Machine-learning estimates, not calculations

| crystal | symmetry | case | theory | result |
|---|---|---|---|---|
| wurtzite gallium mononitride | P63mc | complex of the N self-interstitial and a F atom occupying a N lattice site | ML-predicted HSE06 | binding energy for (F_N-N_i)⁺² from F_N⁺² + N_i⁰ (isolated defects minus complex) 0.75 eV |
| B4 zinc monoxide | - | complex of an interstitial Li atom and a Zn vacancy | ML-estimated HSE06 | binding energy for (V_Zn-Li_i)⁰ from V_Zn⁻¹ + Li_i⁺¹ (isolated defects minus complex) 1.83 eV |
| alpha-quartz silicon(IV) oxide | P3221 | complex of a Sn atom occupying a Si lattice site and a Ga atom occupying a Si lattice site | surrogate HSE06 | binding energy for (Ga_Si-Sn_Si)⁻¹ from Ga_Si⁻¹ + Sn_Si⁰ (isolated defects minus complex) -0.05 eV |
| 4H-SiC | P63mc | Be on C's site next to N on Si's site | estimated HSE06 | binding energy for (Be_C-N_Si)⁺¹ from Be_C⁰ + N_Si⁺¹ (isolated defects minus complex) 2.47 eV |
| diamond cubic elemental silicon | Fd-3m | complex of O on a lattice site and As on a lattice site | ML-estimated HSE06 | binding energy for (As_Si-O_Si)⁺¹ from As_Si⁺¹ + O_Si⁰ (isolated defects minus complex) 1.24 eV |
| monoclinic gallium sesquioxide | - | complex of an interstitial Na atom and a Si atom occupying an O lattice site | estimated HSE06 | binding energy for neutral defects (isolated defects minus complex) 1.16 eV |
| zircon-type hafnium(IV) silicate | - | complex of a Na atom occupying a Hf lattice site and a Be atom occupying a Hf lattice site | ML-estimated HSE06 | binding energy for neutral defects (isolated defects minus complex) 1.63 eV |
| theta-aluminum(III) oxide | - | complex of a Zr atom occupying an Al lattice site and an In atom occupying an Al lattice site | surrogate HSE06 | binding energy for (In_Al-Zr_Al)⁻¹ from In_Al⁰ + Zr_Al⁻¹ (isolated defects minus complex) 0.41 eV |
| zinc blende cadmium(II) telluride | - | complex of a Nb atom occupying a Cd lattice site and an I atom occupying a Te lattice site | ML-predicted HSE06 | binding energy for neutral defects (isolated defects minus complex) 0.22 eV |
| zinc blende indium monophosphide | F-43m | complex of a Ti atom occupying an In lattice site and an I atom occupying a P lattice site | ML-estimated HSE06 | binding energy for (I_P-Ti_In)⁺² from I_P⁺² + Ti_In⁰ (isolated defects minus complex) 0.33 eV |
| cassiterite (tin(IV) oxide) | - | complex of a Ti atom occupying a Sn lattice site and a C atom occupying a Sn lattice site | ML-predicted HSE06 | binding energy for (C_Sn-Ti_Sn)⁺² from C_Sn⁺¹ + Ti_Sn⁺¹ (isolated defects minus complex) 0.63 eV |
| ordered Hf0.5Zr0.5O2 | Pc | complex of an interstitial N atom and a Si atom occupying a Zr lattice site, modeled as an ordered alloy | estimated HSE06 | binding energy for Fermi energy at mid-gap (isolated defects minus complex) 1 eV |